Estimates, from a fitted model

# ML-estimated refractive index; ML-estimated Debye temperature [kelvin]; ML-estimated hardness [GPa]; ML-estimated bulk modulus B [GPa]
KDyO2 [R-3m, #166] | 1.83 395 4.02 86
NaGaIr3O8 [P-1] | 2.36 369 11.3 192
K2Li4CuCl4O2 | 1.64 306 1.97 30.2
CaHfAl2O6 | 1.91 643 14.3 187
Sr2TiGe2S8 [P4bm, #100] | 2.37 272 2.70 38.3
Yb2CrSbO7 | 2.10 470 13.4 186
LiCuI3O9 | 1.97 272 2.92 37.8
CaLa2O4 | 2.04 393 5.6 100
N2H8RuBr6 | 2.00 180 1.15 13.5
Ca2Zn0.98Mg0.02WO6 | 2.08 436 7.7 146
Ba2Li2La4GeO11 | 2.03 385 6.5 102
InS2Sn | 3.04 218 1.31 49.0
KLaTeO | 2.28 205 2.28 41.8
KNaHF3 | 1.32 345 0.68 29.0
KNbBP2HO9 [P-1, #2] | 1.70 394 5.5 35.2
Li2HgGa6O11 | 1.88 407 7.0 120